Properties predicted by machine learning for materials that may not exist (not simulated directly).

formula & symmetry & system & functional & remark & result \\
\hline
single-layer PbI₂ supported on Pd (110) & - & - & ML-r2SCAN+rVV10 & - & unrelaxed work of separation 1.5 J/m² \\
NbSi₂/O-terminated diamond (100) interface & - & - & ML-DFT (r2SCAN) & - & interface energy -1.7 J/m² \\
YAu/SiGe (110) interface & - & - & ML-r2SCAN with HSE06 band edges & this method failed a lab check & electron barrier 0.6 eV \\
VTaO₅ & P2₁/c, #14 & chlorine at the oxygen position & ML-hybrid DFT (HSE06) & further charges may be stable & transition level above valence band (+1/0) 2.8 eV \\
Ni₃Co₃C & P3̄m1, #164 & (101̄2) face & ML-DFT (r2SCAN) & - & work function 4.7 eV \\
Cu₉Ti₄Si₃ & Pm3̄m, #221 & - & ML-DFT (r2SCAN) & - & shear modulus 65 GPa \\
V₁₃Si₄Pd₃Ru₂ & Cmce, #64 & - & ML-DFT (r2SCAN) & - & shear modulus 93 GPa \\
interface of β-(Al₀.₆₂₅Ga₀.₃₇₅)₂O₃ with β-(Al₀.₂₅Ga₀.₇₅)₂O₃ grown on β-AlIn₀.₂₅Ga₀.₇₅O₃(001) & - & - & an ML model of a dielectric-dependent hybrid + spin-orbit coupling & this method failed a lab check & electron barrier from the first layer into the second -0.7 eV \\
ErAlGe & Cmcm & - & ML-DFT (r2SCAN) & - & formation energy -0.7 eV/atom \\
Ba2AgSn7 & P-4m2 & - & ML-DFT (r2SCAN) & - & plasma frequency 4.5 eV \\
ordered Sc₀.₁₂₅Al₀.₈₇₅N & Cm, #8 & germanium at the nitrogen position, at the chemical potential limit most favorable to the defect & ML-r2SCAN with HSE06 band edges & further charges may be stable & formation energy with Fermi level in mid gap 4.4 eV \\
WTbO₄F & P2₁/c, #14 & - & ML-DFT (r2SCAN) & - & bulk modulus 92 GPa \\
Nd2Zr6Cu3Te2P4 & R-3m & - & ML-r2SCAN+rVV10 & - & plasma frequency 2.5 eV \\
Ru₂Ta₂Y & I4/mmm, #139 & - & ML-DFT (r2SCAN) & - & shear modulus 47 GPa \\
Ni₂CeB₂ & I4/mmm, #139 & (112) face & ML-DFT (r2SCAN) & - & surface energy 1.6 J/m2 \\
amorphous Fe-B-Zr alloy (17 at.% B and 7 at.% Zr, balance Fe) & - & - & ML-DFT (r2SCAN) & a learned potential made the glass & formation energy 0.0 eV/atom \\
In₂SrBr₃F₃ & C2/c, #15 & - & ML-r2SCAN+rVV10 & - & hole mass 2.3 m_e \\
C₂₂H₂₈Cd₂Cl₂N₄O₆ & P1̄, #2 & - & ML-r2SCAN and r2SCAN+rVV10 & - & static dielectric constant 4.3 \\
In₅MgAl₆ & Cmmm, #65 & - & ML-DFT (r2SCAN) & - & plasma frequency 9.2 eV \\
trigonal MgAl₂C₂ (0001) covered by tetragonal CuAu (001) & - & - & ML-r2SCAN+rVV10 & this method failed a lab check & work of separation 2.1 J/m² \\
interface of InAlAs (In fraction 0.4375) with InAlAs (In fraction 0.8125) grown on InP(110) & - & - & ML-HSE06 + spin-orbit coupling & this method failed a lab check & hole barrier from the first layer into the second -0.3 eV \\
amorphous Hf66B27Si7 & - & - & ML-DFT (r2SCAN) & a learned potential made the glass; the modulus is about 15% above a fully relaxed glass's & Young's modulus 144 GPa \\
interface of NaTaO₃ with CaSnO₃ grown on AgTaO₃(001) & - & - & an ML model of a dielectric-dependent hybrid + spin-orbit coupling & this method failed a lab check & electron barrier from the first layer into the second 0.2 eV \\
CaLiNa₂Cl₅ & Cmc2₁, #36 & - & ML-r2SCAN+rVV10 & - & formation energy -2.3 eV/atom \\